crystal & symmetry & system & theory & remark & result \\
\hline
TiSe$_2$/ML PdS$_2$ & - & - & ML-r²SCAN+rVV10 & - & unrelaxed work of separation W$_{sep}$ 0.28 J/m^2 \\
Sn & R$\bar{3}$m, no. 166 & isolated Ir solute atom & ML-r²SCAN+rVV10 & - & solution energy relative to the elemental solute 0.97 eV \\
CaWO$_4$(001) (scheelite type)–Bi(0001) interface & - & - & ML-r²SCAN+rVV10 & this method failed a lab check & reversible work per unit area to separate the interface into two free surfaces 0.27 J/m^2 \\
Mo$_3$BiTaNa$_6$O$_{16}$ & Immm, no. 71 & (001) face & ML-r2SCAN & - & surface energy per unit area 0.43 J/m^2 \\
ordered SrTe$_{0.8}$Se$_{0.2}$ & Immm, no. 71 & at T = 300 K & ML-r²SCAN+rVV10 & - & lattice thermal conductivity without isotope scattering 6.9 W/(m·K) \\
ordered BeTe$_{0.25}$Se$_{0.75}$ & I$\bar{4}$2m, no. 121 & at T = 300 K & ML-r²SCAN+rVV10 & - & lattice thermal conductivity without isotope scattering 67 W/(m·K) \\
AlInAs$_2$(100) [zincblende (110)]/MoO$_3$(100) junction & - & - & ML-r²SCAN+rVV10 & this method failed a lab check & work per unit area to separate the interface into two free surfaces 0.67 J/m^2 \\
MoRa$_2$O$_5$ & Pna2$_1$, no. 33 & - & ML-r²SCAN+U & - & formation enthalpy -2.67 eV per atom \\
GaAgSr$_4$ & P4/mmm, no. 123 & - & ML-r2SCAN & - & unscreened plasma frequency 3.21 eV \\
MoNF & Pc, no. 7 & vacancy on the N sublattice, optimal growth conditions for forming the defect & ML-r²SCAN with HSE06 band edges & further charges may be stable & defect formation energy with E$_F$ halfway between the VBM and CBM 1.45 eV \\
In$_5$Eu & P6/mmm, no. 191 & - & ML-r2SCAN & - & modulus of rigidity (G) 13.4 GPa \\
TmMg$_5$B$_4$MoC$_2$ & Pnma, no. 62 & (101) face & ML-r2SCAN & - & energy of hydrogen adsorption with the regularized-restored SCAN (r²SCAN) functional -0.97 eV \\
a-AlHfLaZnO$_x$N$_y$ (Al:Hf:La:Zn = 43:42:9:6, O:N = 95:5) & - & - & ML-r²SCAN+rVV10 & a learned potential made the glass & Young modulus 138 GPa \\
Al$_2$Ag$_2$Se$_3$Te & C2, no. 5 & (001) face & ML-r2SCAN & - & surface energy per unit area 0.38 J/m^2 \\
GaN(10$\bar{1}$0) covered by TiSb & - & - & ML-r²SCAN with HSE06 band edges & this method failed a lab check & Schottky barrier to the conduction band 0.39 eV \\
Ni$_{0.45}$Zr$_{0.25}$Fe$_{0.18}$B$_{0.12}$ metallic glass & - & - & ML-r2SCAN & a learned potential made the glass & formation energy per atom -0.22 eV per atom \\